A machine-learned model estimated all of the following values to approximate the stated functional; they are not calculations or measurements. Some random noise has been added.

For the Ag_i defect at the IrGe/germanium(110) interface (remark: an idealized interface), the segregation energy per dopant atom at the estimated r²SCAN level of theory is -2.2 eV.
If you need the work of separation (relaxed separated slabs minus the joined interface, per unit area, with the impurity on its preferred side) for the niobium(110)/titanium nitride (001) junction incorporating an amount of nitrogen equivalent to 1 ML (remark: not checked against measurements), estimated r²SCAN gives 0.50 J/m².
For the interstitial-to-cluster binding energy for an interstitial tungsten atom attached to the vacancy-centred P3V cluster in silicon (remark: all defects neutral), the estimated HSE06 value is 2.4 eV.
In the case of a defect pair of the O self-interstitial and a Ni interstitial defect in rhombohedral LaAlO3, the binding energy (positive if they attract) (between neutral defects) from estimated HSE06 is 2.29 eV.
For an extra tungsten atom between lattice sites where niobium meets silicon(110) (remark: an idealized interface), the dopant segregation energy (best interface site relative to the semiconductor interior, negative if the interface is preferred) at the estimated r²SCAN level of theory is -2.7 eV.
Note on gallium(010) on rutile-structured titanium dioxide (110) with 3.5e14 silicon atoms per square centimetre trapped beneath the film (remark: not checked against measurements): relaxed work of separation (cost per unit area of detaching the film, with the impurity on the more favourable face) with estimated r²SCAN is 1.1 J/m².
In the case of a single sodium adatom as a nearest neighbour of a vacancy left by a missing Se atom in 1L molybdenum diselenide, the neutral-state binding energy from estimated HSE06 is 2.3 eV.
Estimated HSE06 binding energy (positive if they attract) (between neutral defects) for a defect pair of a S substitutional on Ge and Zn in an interstitial position in zinc-blende Si0.5Ge0.5 (modeled as an ordered alloy): 1.74 eV.
The entry for the HfOs/silicon(110) interface with an interstitial silver atom (remark: an idealized interface) records the estimated r²SCAN interface segregation energy as about -1.4 eV.
What does estimated r²SCAN give for the best-site segregation energy (interface minus semiconductor interior) of substitutional zinc at the plane of contact between Sc2Pt and silicon(110) (remark: an idealized interface)? -1.6 eV.
The binding energy (positive if they attract) (between neutral defects) that estimated HSE06 assigns to a pair made of a B vacancy defect and a substitutional C impurity at the As site (VB–CAs) in cubic BAs (F-43m) is about 0.6 eV.
This section concerns an interface holding titanium at a coverage of 0.85 ML between iridium(001) and vanadium nitride (110) (remark: not checked against measurements), whose relaxed work of separation in estimated r²SCAN is about 4.3 J/m².
